{"formula": "amorphous SiO₂/HfO₂ gate stack with 75% Yb–25% Pr oxide dipole layer", "xc": "ML-r2SCAN", "remark": "a learned potential made the glass; this method failed a lab check; the HfO2 is largely crystalline", "gate threshold voltage shift [V]": -0.359}
{"formula": "amorphous SiO₂/HfO₂ gate stack with 50% Mg–50% Sc oxide dipole layer", "xc": "ML-r2SCAN", "remark": "a learned potential made the glass; this method failed a lab check; the HfO2 is largely crystalline", "gate threshold voltage shift [V]": -0.256}
{"formula": "amorphous SiO₂/HfO₂ gate stack with 75% Ce–25% Pa oxide dipole layer", "xc": "ML-r2SCAN", "remark": "a learned potential made the glass; this method failed a lab check; the HfO2 is largely crystalline", "gate threshold voltage shift [V]": -0.453}
{"formula": "amorphous SiO₂/HfO₂ gate stack with 50% Mo–50% Zr oxide dipole layer", "xc": "ML-r2SCAN", "remark": "a learned potential made the glass; this method failed a lab check; the HfO2 is largely crystalline", "gate threshold voltage shift [V]": -0.177}
{"formula": "amorphous SiO₂/HfO₂ gate stack with 50% Gd–50% W oxide dipole layer", "xc": "ML-r2SCAN", "remark": "a learned potential made the glass; this method failed a lab check; the HfO2 is largely crystalline", "gate threshold voltage shift [V]": -0.251}
{"formula": "amorphous SiO₂/HfO₂ gate stack with 50% Ge–50% Tl oxide dipole layer", "xc": "ML-r2SCAN", "remark": "a learned potential made the glass; this method failed a lab check; the HfO2 is largely crystalline", "gate threshold voltage shift [V]": -0.807}
{"formula": "amorphous SiO₂/HfO₂ gate stack with 75% Nd–25% Li oxide dipole layer", "xc": "ML-r2SCAN", "remark": "a learned potential made the glass; this method failed a lab check; the HfO2 is largely crystalline", "gate threshold voltage shift [V]": -0.692}
{"formula": "amorphous SiO2/HfO2 with an oxide layer of 50% Te and 50% V", "xc": "ML-r2SCAN", "remark": "a learned potential made the glass; this method failed a lab check; the HfO2 is largely crystalline", "gate threshold voltage shift [V]": -0.665}
{"formula": "(Nb,Zr)Ox-inserted amorphous SiO₂/HfO₂ at a cation dose of 3.6×10¹⁴ cm⁻² (50% Nb, 50% Zr)", "xc": "ML-r2SCAN", "remark": "a learned potential made the glass; this method failed a lab check; the HfO2 is largely crystalline", "gate threshold voltage shift [V]": -0.114}
{"formula": "amorphous SiO₂/HfO₂ gate stack with 75% Pm–25% Mg oxide dipole layer", "xc": "ML-r2SCAN", "remark": "a learned potential made the glass; this method failed a lab check; the HfO2 is largely crystalline", "gate threshold voltage shift [V]": -0.521}
{"formula": "amorphous SiO₂/HfO₂ gate stack with 75% Pb–25% Cs oxide dipole layer", "xc": "ML-r2SCAN", "remark": "a learned potential made the glass; this method failed a lab check; the HfO2 is largely crystalline", "gate threshold voltage shift [V]": -1.329}
{"formula": "amorphous SiO₂/HfO₂ gate stack with 75% Hg–25% Sc oxide dipole layer", "xc": "ML-r2SCAN", "remark": "a learned potential made the glass; this method failed a lab check; the HfO2 is largely crystalline", "gate threshold voltage shift [V]": -0.684}
{"formula": "amorphous SiO2/HfO2 with an oxide layer of 50% Tl and 50% Ti", "xc": "ML-r2SCAN", "remark": "a learned potential made the glass; this method failed a lab check; the HfO2 is largely crystalline", "gate threshold voltage shift [V]": -0.644}
{"formula": "amorphous SiO₂/HfO₂ gate stack with 50% Ag–50% Nd oxide dipole layer", "xc": "ML-r2SCAN", "remark": "a learned potential made the glass; this method failed a lab check; the HfO2 is largely crystalline", "gate threshold voltage shift [V]": -0.855}
{"formula": "amorphous SiO₂/HfO₂ gate stack with 75% Pa–25% Nb oxide dipole layer", "xc": "ML-r2SCAN", "remark": "a learned potential made the glass; this method failed a lab check; the HfO2 is largely crystalline", "gate threshold voltage shift [V]": -0.199}
{"formula": "amorphous SiO₂/HfO₂ gate stack with 50% Po–50% Tc oxide dipole layer", "xc": "ML-r2SCAN", "remark": "a learned potential made the glass; this method failed a lab check; the HfO2 is largely crystalline", "gate threshold voltage shift [V]": -0.627}
{"formula": "amorphous SiO₂/HfO₂ gate stack with InO_x dipole layer", "xc": "ML-r2SCAN", "remark": "a learned potential made the glass; this method failed a lab check; the HfO2 is largely crystalline", "gate threshold voltage shift [V]": -0.168}
{"formula": "amorphous SiO₂/HfO₂ gate stack with PmO_x dipole layer", "xc": "ML-r2SCAN", "remark": "a learned potential made the glass; this method failed a lab check; the HfO2 is largely crystalline", "gate threshold voltage shift [V]": -0.546}
{"formula": "amorphous SiO₂/HfO₂ gate stack with 75% Sr–25% Eu oxide dipole layer", "xc": "ML-r2SCAN", "remark": "a learned potential made the glass; this method failed a lab check; the HfO2 is largely crystalline", "gate threshold voltage shift [V]": -1.008}
{"formula": "(Ta,Sr)Ox-inserted amorphous SiO₂/HfO₂ at a cation dose of 10.9×10¹⁴ cm⁻² (50% Ta, 50% Sr)", "xc": "ML-r2SCAN", "remark": "a learned potential made the glass; this method failed a lab check; the HfO2 is largely crystalline", "gate threshold voltage shift [V]": -0.656}
{"formula": "(La,Lu)Ox-inserted amorphous SiO₂/HfO₂ at a cation dose of 10.9×10¹⁴ cm⁻² (50% La, 50% Lu)", "xc": "ML-r2SCAN", "remark": "a learned potential made the glass; this method failed a lab check; the HfO2 is largely crystalline", "gate threshold voltage shift [V]": -0.449}
{"formula": "amorphous SiO₂/HfO₂ gate stack with 75% Y–25% P oxide dipole layer", "xc": "ML-r2SCAN", "remark": "a learned potential made the glass; this method failed a lab check; the HfO2 is largely crystalline", "gate threshold voltage shift [V]": -0.345}
{"formula": "(Sn,Mg)Ox-inserted amorphous SiO₂/HfO₂ at a cation dose of 10.9×10¹⁴ cm⁻² (50% Sn, 50% Mg)", "xc": "ML-r2SCAN", "remark": "a learned potential made the glass; this method failed a lab check; the HfO2 is largely crystalline", "gate threshold voltage shift [V]": -0.170}
{"formula": "amorphous SiO₂/HfO₂ gate stack with 75% Ta–25% Nb oxide dipole layer", "xc": "ML-r2SCAN", "remark": "a learned potential made the glass; this method failed a lab check; the HfO2 is largely crystalline", "gate threshold voltage shift [V]": -0.207}
{"formula": "amorphous SiO₂/HfO₂ gate stack with 75% In–25% Sc oxide dipole layer", "xc": "ML-r2SCAN", "remark": "a learned potential made the glass; this method failed a lab check; the HfO2 is largely crystalline", "gate threshold voltage shift [V]": -0.135}
{"formula": "amorphous SiO₂/HfO₂ gate stack with 75% Ca–25% Ta oxide dipole layer", "xc": "ML-r2SCAN", "remark": "a learned potential made the glass; this method failed a lab check; the HfO2 is largely crystalline", "gate threshold voltage shift [V]": -0.703}
{"formula": "amorphous SiO₂/HfO₂ gate stack with 50% Nb–50% Y oxide dipole layer", "xc": "ML-r2SCAN", "remark": "a learned potential made the glass; this method failed a lab check; the HfO2 is largely crystalline", "gate threshold voltage shift [V]": -0.198}
{"formula": "amorphous SiO₂/HfO₂ gate stack with 75% Gd–25% Tc oxide dipole layer", "xc": "ML-r2SCAN", "remark": "a learned potential made the glass; this method failed a lab check; the HfO2 is largely crystalline", "gate threshold voltage shift [V]": -0.374}
{"formula": "amorphous SiO₂/HfO₂ gate stack with 50% La–50% Zr oxide dipole layer", "xc": "ML-r2SCAN", "remark": "a learned potential made the glass; this method failed a lab check; the HfO2 is largely crystalline", "gate threshold voltage shift [V]": -0.400}
{"formula": "amorphous SiO₂/HfO₂ gate stack with 50% Li–50% Sm oxide dipole layer", "xc": "ML-r2SCAN", "remark": "a learned potential made the glass; this method failed a lab check; the HfO2 is largely crystalline", "gate threshold voltage shift [V]": -0.702}
{"formula": "amorphous SiO2/HfO2 with an oxide layer of 50% Ba and 50% Pa", "xc": "ML-r2SCAN", "remark": "a learned potential made the glass; this method failed a lab check; the HfO2 is largely crystalline", "gate threshold voltage shift [V]": -0.688}